Estimates for ideal, clean interfaces

ML-estimated r²SCAN+rVV10 predicts that W(100) [Im$\bar{3}$m] on a cubic ThN(111) substrate has an interfacial work of separation of 4.08 J/m2. ML-estimated r²SCAN+rVV10 predicts that P63/mmc Ti2GaC(0001) on Pm-3m NbIr3(100) has an interfacial work of separation of 6.41 J/m2. ML-estimated r²SCAN+rVV10 gives cubic Fe(100) on a hexagonal Ru(10$\bar{1}$0) substrate an interfacial work of separation of 4.79 J/m2. ML-estimated r²SCAN+rVV10 gives hexagonal V$_2$GaC(0001) on a cubic TiRu(100) substrate an interfacial work of separation of 5.12 J/m2. ML-estimated r²SCAN+rVV10 gives cubic LaB$_6$(111) on a cubic TmTl(111) substrate an interfacial work of separation of 1.84 J/m2. ML-estimated r²SCAN+rVV10 predicts that orthorhombic PtSi(100) on a hexagonal VB$_2$(10$\bar{1}$2) substrate has an interfacial work of separation of 3.34 J/m2. ML-estimated r²SCAN+rVV10 gives cubic Nb$_3$Te(100) on a tetragonal CoPt(001) substrate an interfacial work of separation of 4.27 J/m2. ML-estimated r²SCAN+rVV10 gives the NbB(010) (CrB structure)/Ba(110) interface (remark: this method has passed no lab check, and failed one on pairs that react) an interfacial work of separation of 1.56 J/m2. ML-estimated r²SCAN+rVV10 gives cubic Ti$_3$InN(111) on a rhombohedral Ba$_3$V$_2$O$_8$(0001) substrate (remark: this method failed a lab check: work of separation) an interfacial work of separation of 1.11 J/m2. ML-estimated r²SCAN+rVV10 predicts that cubic Al(110) on a cubic Pt(110) substrate has an interfacial work of separation of 6.45 J/m2. ML-estimated r²SCAN+rVV10 predicts that tetragonal TiAl(101) on a cubic HfO$_2$(110) substrate (remark: this method failed a lab check: work of separation) has an interfacial work of separation of 1.95 J/m2. ML-estimated r²SCAN+rVV10 gives tetragonal La$_2$O$_2$Te(103) on an orthorhombic BaCu$_4$S$_3$(011) substrate an interfacial work of separation of 1.1 J/m2.